Neural-network predictions for materials that may not exist (not calculations):

Ba3Zr2 in P-3m1 | ML-DFT (r2SCAN) | bare plasma frequency ωpl: 1.91 eV
Zr5Ru6Zn in Immm | ML-DFT (r2SCAN) | bare plasma frequency ωpl: 4.23 eV